Approximate values: calculated results with some random noise added.

In this work, the metastable (0/-1) thermodynamic transition level below the conduction band edge for a nearest-neighbor V_Mg–V_Mg pair in periclase (magnesium oxide) (remark: v_Mg–v_Mg(0) can rearrange into a lower defect; the host may rearrange around v_Mg–v_Mg(0)) at the approximate HSE06 level is about 4.99 eV.
The short answer is that the approximate HSE06 Eb (EF at midgap, > 0 is attractive) for W on In's site next to a vacancy of Zn in InGaZnO4 (P2/m, an ordered alloy) (remark: W_In(+3) may not be converged) is 2.26 eV.
For C replacing As at the interface between Al0.25Ga0.75As and the GaAs(001) substrate (at a coverage of 0.78 × 10¹⁴ atoms cm⁻²), the approximate r2SCAN impurity segregation energy (interface minus bulk GaAs) is about -0.14 eV.
For a nearest-neighbor Ba_Hf–Ti_Hf pair in m-hafnium oxide, the approximate HSE06 Eb (EF at midgap, > 0 is attractive) is about 0.84 eV.
